Machine-learning estimates, not calculations

monoclinic HfO2, I at a site normally held by O adjacent to an interstitial H atom; ML-HSE06; stabilization energy of the pair in I_O(+3) + H_i(+1) → I_O–H_i(+4) -0.23 eV
SiC (F-43m), Hf_C–V_C complex carrying total charge -2, 3C; surrogate HSE06; kinetic barrier to long-range diffusion 5.15 eV
tetragonal SrTiO3, one C atom in place of a host O atom with the Li-on-Sr substitution as its nearest neighbour; ML-estimated HSE06; binding energy (positive if they attract) (Fermi level at the host's own trapped hole's level) 1.43 eV
monoclinic ZrO2, W on the Zr sublattice paired with the Cl_O substitutional defect at nearest-neighbour distance; ML-HSE06 (remark: shallow levels aren't counted); location of ε(+5/+3) above the valence band edge 0.19 eV